Machine-learning estimates, not calculations

Within ML-predicted hybrid DFT (HSE06), a defect pair of an interstitial Cu atom and a substitutional Ta impurity at the Ga site in cubic GaAs is found to have a pair binding energy for Ta_Ga⁰ + Cu_i⁻¹ ⇌ (Ta_Ga-Cu_i)⁻¹ (energy cost of separating the pair) of 0.54 eV. A defect pair of an interstitial Ni atom and a substitutional Sn impurity at the Al site in theta-Al2O3 was studied in surrogate hybrid DFT (HSE06), where its pair binding energy for Fermi level in the middle of the gap (energy cost of separating the pair) equals 0.12 eV. Within estimated hybrid DFT (HSE06), a defect pair of a substitutional P impurity at the In site and a substitutional Hf impurity at the In site in monoclinic InGaZnO4 in #10 (alloy in an ordered configuration) is found to have a pair binding energy for Hf_In⁺¹ + P_In⁺² ⇌ (Hf_In-P_In)⁺³ (energy cost of separating the pair) of -0.17 eV. Within estimated hybrid DFT (HSE06), a defect pair of a substitutional Se impurity at the O site and a substitutional Nb impurity at the Hf site in monoclinic HfO2 in #14 is found to have a pair binding energy for Nb_Hf⁺¹ + Se_O⁺² ⇌ (Nb_Hf-Se_O)⁺³ (energy cost of separating the pair) of -0.22 eV. A defect pair of a substitutional Sn impurity at the Zn site and a substitutional Ag impurity at the Zn site in zinc blende ZnSe in #216 was studied in surrogate hybrid DFT (HSE06), where its pair binding energy for neutral pair from neutral constituents (energy cost of separating the pair) equals 1.62 eV. A defect pair of a substitutional Si impurity at the Zn site and a substitutional Se impurity at the S site in cubic ZnS was studied in ML-estimated hybrid DFT (HSE06), where its pair binding energy for neutral pair from neutral constituents (energy cost of separating the pair) equals 0.49 eV. Within estimated hybrid DFT (HSE06), a defect pair of a substitutional Zn impurity at the Ge site and a substitutional Hf impurity at the Ge site in quartz-type GeO2 is found to have a pair binding energy for Hf_Ge⁰ + Zn_Ge⁰ ⇌ (Hf_Ge-Zn_Ge)⁰ (energy cost of separating the pair) of 0.67 eV. Within ML-hybrid DFT (HSE06), a defect pair of an interstitial Li atom and a substitutional As impurity at the Si site in α-quartz SiO2 in #154 is found to have a pair binding energy for As_Si⁻¹ + Li_i⁻¹ ⇌ (As_Si-Li_i)⁻² (energy cost of separating the pair) of 0.74 eV. Sn on C's site next to interstitial O in 4H-SiC in P63mc was studied in ML-hybrid DFT (HSE06), where its pair binding energy for Sn_C⁰ + O_i⁻² ⇌ (Sn_C-O_i)⁻² (energy cost of separating the pair) equals 0.45 eV. A defect pair of antisite W on the S sublattice and a substitutional Ni impurity at the W site in tungstenite (WS2) in #194 was studied in estimated hybrid DFT (HSE06), where its pair binding energy for Ni_W⁻² + W_S⁰ ⇌ (Ni_W-W_S)⁻² (energy cost of separating the pair) equals 0.58 eV. Within ML-estimated hybrid DFT (HSE06), a defect pair of a substitutional Re impurity at the Ga site and a substitutional Mg impurity at the Ga site in β-Ga2O3 in #12 is found to have a pair binding energy for Mg_Ga⁻¹ + Re_Ga⁺¹ ⇌ (Mg_Ga-Re_Ga)⁰ (energy cost of separating the pair) of 0.47 eV. Within ML-estimated hybrid DFT (HSE06), a defect pair of an interstitial Be atom and a substitutional Ti impurity at the Si site in beta-Si3N4 is found to have a pair binding energy for Ti_Si⁻² + Be_i⁰ ⇌ (Ti_Si-Be_i)⁻² (energy cost of separating the pair) of 1.11 eV.